Approximate values from a learned model for known or invented materials:

With ML-r2SCAN, we obtain for an AuCu gate electrode on a-HfO2 (remark: a learned potential made the glass) a work per unit area to separate the interface without relaxation of 0.93 J/m^2.
With ML-r2SCAN, we obtain for a crystalline Ni3La gate electrode on a-HfSiO4 (remark: a learned potential made the glass) a work per unit area to separate the interface without relaxation of 2.04 J/m^2.
Calculations on a Tl3Ag gate electrode on a-SiO2 with ML-r2SCAN (remark: a learned potential made the glass) yield a work per unit area to separate the interface without relaxation of 0.11 J/m^2.
Calculations on a crystalline Ru3Ta gate electrode on a-ZrO2 with ML-r2SCAN (remark: a learned potential made the glass) yield a work per unit area to separate the interface without relaxation of 2.86 J/m^2.
With ML-r2SCAN, we obtain for a crystalline HfMgN2 gate electrode on a-ZrO2, with 7 O/nm² at the interface (remark: a learned potential made the glass) a work per unit area to separate the interface without relaxation of 3.64 J/m^2.
With ML-r2SCAN, we obtain for a crystalline Ni3Ag gate electrode on a-HfO2 (remark: a learned potential made the glass) a work per unit area to separate the interface without relaxation of 1.15 J/m^2.
Calculations on InRh on amorphous ZrO2 with 7 O/nm² between them with ML-r2SCAN (remark: a learned potential made the glass) yield a work per unit area to separate the interface without relaxation of 2.88 J/m^2.
With ML-r2SCAN, we obtain for a W3Co gate electrode on a-ZrO2 (remark: a learned potential made the glass) a work per unit area to separate the interface without relaxation of 3.15 J/m^2.
Calculations on LuTa on amorphous HfO2 with ML-r2SCAN (remark: a learned potential made the glass) yield a work per unit area to separate the interface without relaxation of 3.68 J/m^2.
Calculations on a crystalline Mo3TiN4 gate electrode on a-ZrO2 with ML-r2SCAN (remark: a learned potential made the glass) yield a work per unit area to separate the interface without relaxation of 2.19 J/m^2.
With ML-r2SCAN, we obtain for a MnTi gate electrode on a-SiO2 (remark: a learned potential made the glass) a work per unit area to separate the interface without relaxation of 2.62 J/m^2.
With ML-r2SCAN, we obtain for a Ni3Hf gate electrode on a-ZrO2 (remark: a learned potential made the glass) a work per unit area to separate the interface without relaxation of 2.85 J/m^2.
Calculations on a largely disordered Co3Sr gate electrode on a-Al2O3 with ML-r2SCAN (remark: a learned potential made the glass) yield a work per unit area to separate the interface without relaxation of 2.58 J/m^2.
Calculations on crystalline TiWN2 on amorphous HfO2 with ML-r2SCAN (remark: a learned potential made the glass) yield a work per unit area to separate the interface without relaxation of 2.35 J/m^2.
With ML-r2SCAN, we obtain for a Hf3Si gate electrode on a-HfO2 (remark: a learned potential made the glass) a work per unit area to separate the interface without relaxation of 3.50 J/m^2.
Calculations on a Sn3Pt gate electrode on a-HfO2 with ML-r2SCAN (remark: a learned potential made the glass) yield a work per unit area to separate the interface without relaxation of 0.46 J/m^2.